Surrogate-model predictions for known or invented materials (not first-principles results).

compound  space group  case  theory  remark  result
PdBaNaH₃  P6₃/mmc, No. 194  missing barium atom, in the growth that favours it most  ML-r2SCAN with HSE06 band edges  further charges may be stable  defect formation energy at mid-gap 2.1 eV
junction between LaAl₀.₅In₀.₅O₃ and NaSbO₃, (001) orientation, at the in-plane lattice constant of SrTiO₃  -  -  an ML model of a dielectric-dependent hybrid with spin–orbit coupling  this method failed a lab check  conduction band offset Ec(NaSbO₃) − Ec(LaAl₀.₅In₀.₅O₃) -3.8 eV
SrNi2As2  P31m  -  ML-r2SCAN  -  estimated electronic band gap 0.0 eV
TiZrAu₂O₅  R3̄m, No. 166  -  ML-PBEsol+U  -  static dielectric constant κ 33
LaOs₂/Si(111) interface  -  -  ML-r2SCAN with HSE06 band edges  this method failed a lab check  Schottky barrier to the conduction band 0.4 eV
YBiO₃(111)  C2/c, No. 15  -  ML-r2SCAN+rVV10  -  IP 5.2 eV
SrMgZnSbP  Cmc21  -  ML-r2SCAN+rVV10  -  estimated electronic band gap 0.8 eV
Sc3ZrZn8  P3m1  -  ML-r2SCAN  -  bulk elastic modulus 97 GPa
Pnma CaTiO3(001) on P63/mmc Na3As(0001)  -  -  ML-r2SCAN+rVV10  this method failed a lab check  work of separation 0.6 J/m²
amorphous indium hafnium tungsten oxide (Hf/(In+Hf+W) = 0.1, W/(In+Hf+W) = 0.06)  -  -  ML-r2SCAN+rVV10  a learned potential made the glass  gravimetric density 7.2 g cm⁻³
R3̄m RbDyS₂(112̄0) on top of P4₂/mnm SnO₂(100), fit 2  -  -  ML-r2SCAN+rVV10 with HSE06 band edges  4f levels left out  valence band offset Ev(RbDyS₂) − Ev(SnO₂) 2.3 eV
OsReMoP₆  Ama2, No. 40  -  ML-r2SCAN  -  bulk elastic modulus 208 GPa